Surrogate-model predictions (not calculations)

Q: What does ML-r²SCAN+rVV10 give for ZrTe2/1L SnS?
A: The work per unit area to rigidly separate the interface is 0.31 J m⁻².